# Learned estimates of DFT results for real and hypothetical materials (not simulated directly)

* ZrRu contact to CdS(0001): ML-r²SCAN with HSE06 band edges (remark: this method failed a lab check) n-type Schottky barrier height -0.2 eV